Surrogate-model predictions

Calculations on a vacancy on the Al sublattice in the first coordination shell of As substituting for O in alpha-Al2O3 with estimated HSE06 (remark: shallow levels aren't counted) yield a transition level above valence band (0/-1) of 3.03 eV.
Calculations on S replacing an O atom next to Sc at a Hf site in ferroelectric orthorhombic HfO2 with surrogate HSE06 (remark: shallow levels aren't counted) yield a transition level above valence band (+5/+3) of 1.18 eV.